# Output of a DFT surrogate

Q: What does ML-r2SCAN+rVV10 give for a film of tetragonal CoPt(001) on tetragonal Sr3SiO5(100) (remark: this method failed a lab check)?
A: The work of separation is 1.1 J/m².

Task: estimate the ML-r2SCAN+rVV10 result for a film of fcc Cu(111) on cubic MgS(100) (remark: this method failed a lab check).
Answer: work of separation 0.9 J/m²

Q: What does ML-r2SCAN+rVV10 give for a film of layered LiNbO2(0001) on hexagonal WSe2(0001), fit 2 (remark: this method failed a lab check)?
A: The work of separation is 0.6 J/m².

Task: estimate the ML-r2SCAN+rVV10 result for a film of hexagonal Mo2GaC(0001) on cubic TiC(100) (remark: this method failed a lab check).
Answer: work of separation 4.3 J/m²

Q: What does ML-r2SCAN+rVV10 give for a film of C40 TaGe2(10-10) on hexagonal ZnO(10-10) (remark: this method failed a lab check)?
A: The work of separation is 2.1 J/m².

Task: estimate the ML-r2SCAN+rVV10 result for a film of hexagonal AuSn(10-11) on thortveitite-type In2Si2O7(110) (remark: this method failed a lab check).
Answer: work of separation 0.8 J/m²

Q: What does ML-r2SCAN+rVV10 give for a film of monoclinic TaON(111) on tetragonal PrOCl(001) (remark: this method failed a lab check)?
A: The work of separation is 0.7 J/m².

Task: estimate the ML-r2SCAN+rVV10 result for a film of A15 Nb3Au(100) on cubic GaAs(110) (remark: this method failed a lab check).
Answer: work of separation 2.6 J/m²

Task: estimate the ML-r2SCAN+rVV10 result for a film of orthorhombic AuSn4(010) on tetragonal ZrO2(101) (remark: this method failed a lab check).
Answer: work of separation 0.5 J/m²

Task: estimate the ML-r2SCAN+rVV10 result for R-3m RbTmS2(0001) on Fd-3m Si(100), fit 3 (remark: this method failed a lab check).
Answer: work of separation 0.4 J/m²

Q: What does ML-r2SCAN+rVV10 give for P-3m1 Mg3Sb2(0001) on Pbam Ca2SnO4(101) (remark: this method failed a lab check)?
A: The work of separation is 1.4 J/m².

Q: What does ML-r2SCAN+rVV10 give for a film of tetragonal InGaSb2(001) [zincblende (100)] on tetragonal HfH2(101) (remark: this method failed a lab check)?
A: The work of separation is 1.3 J/m².

Q: What does ML-r2SCAN+rVV10 give for a film of cubic ScAl3(100) on TiGaN2(110) (P4/mmm) [rock salt (100)], fit 3 (remark: this method failed a lab check)?
A: The work of separation is 1.9 J/m².

Q: What does ML-r2SCAN+rVV10 give for a film of cubic BaF2(111) on hexagonal Ru(0001) (remark: this method failed a lab check)?
A: The work of separation is 0.8 J/m².

Q: What does ML-r2SCAN+rVV10 give for a film of monoclinic YTaO4(010) on orthorhombic Zr3AlN(001) (remark: this method failed a lab check)?
A: The work of separation is 1.7 J/m².

Q: What does ML-r2SCAN+rVV10 give for Fm-3m LuS(100) on P63/mcm Zr5Si3(10-10) (remark: this method failed a lab check)?
A: The work of separation is 2.2 J/m².

Task: estimate the ML-r2SCAN+rVV10 result for P-3m1 TiTe2(0001) on Fm-3m TaN(100) (remark: this method failed a lab check).
Answer: work of separation 1.2 J/m²

Task: estimate the ML-r2SCAN+rVV10 result for a film of monoclinic ZrS3(001) on α-CdP2(100) (remark: this method failed a lab check).
Answer: work of separation 0.4 J/m²

Task: estimate the ML-r2SCAN+rVV10 result for a film of hexagonal Hf(0001) on zinc-blende AlSb(110) (remark: this method failed a lab check).
Answer: work of separation 2.3 J/m²

Task: estimate the ML-r2SCAN+rVV10 result for a film of cubic GaAs(111)B on rhombohedral LiCoO2(10-14) (remark: this method failed a lab check).
Answer: work of separation 1.2 J/m²

Q: What does ML-r2SCAN+rVV10 give for a film of monoclinic ZnWO4(110) on α-SrTa2O6(001) (remark: this method failed a lab check)?
A: The work of separation is 1.3 J/m².

Q: What does ML-r2SCAN+rVV10 give for P21 HfZrO4(001) [ferroelectric hafnia (100)] on P-3m1 SnS2(0001) (remark: this method failed a lab check)?
A: The work of separation is 0.3 J/m².

Q: What does ML-r2SCAN+rVV10 give for a film of monoclinic AlGa3N4(010) [wurtzite (11-20)] on orthorhombic Sb2Se3(100) (remark: this method failed a lab check)?
A: The work of separation is 0.5 J/m².

Task: estimate the ML-r2SCAN+rVV10 result for a film of anti-Ruddlesden–Popper Ca4Bi2O(001) on cubic PbSe(100) (remark: this method failed a lab check).
Answer: work of separation 0.7 J/m²